Machine-learning estimates, not calculations

Ga2O3, -1 state of the Sb_Ga–V_Ga complex, β-phase; ML-estimated r2SCAN; rate-limiting migration barrier: 2.97 eV
GaN in P63mc, F migration by the vacancy mechanism, wurtzite, on N's site, paired with a vacancy of N, charge +1; ML-estimated r2SCAN; diffusion barrier: 3.98 eV
WSe2, diffusing Au interstitials in charge state +1, bulk 2H; ML-estimated r2SCAN; long-range migration barrier: 0.79 eV
ZrSiO4 in I41/amd, N atom at an interstitial site in charge state -1, zircon-type; estimated r2SCAN; migration barrier: 1.33 eV
HfO2 in P21/c, Ru_i [+2], monoclinic; estimated r2SCAN; activation energy for migration: 3.7 eV
Y3Al5O12 in Ia-3d, mobile interstitial Ca in the +2 charge state, garnet; estimated HSE06; kinetic barrier to long-range diffusion: 0.88 eV
tetragonal SrTiO3, interstitially diffusing Ni [0]; surrogate r2SCAN; migration enthalpy: 1.27 eV
Ir in Fm-3m, Li on Ir moving with a neighbouring V_Ir, fcc; ML-r2SCAN; migration enthalpy: 2.03 eV
GaSb, +1 state of F on interstitial sites, zinc-blende; surrogate r2SCAN; long-range migration barrier: 0.87 eV
LaAlO3 in R-3c, migration of interstitial N, rhombohedral, charge -1; ML-r2SCAN; rate-limiting migration barrier: 1.39 eV
CdTe, N_int(+1), zinc-blende; surrogate r2SCAN; migration barrier: 0.86 eV
SiC, Ti_i with charge +3, 4H; ML-estimated HSE06; kinetic barrier to long-range diffusion: 2.76 eV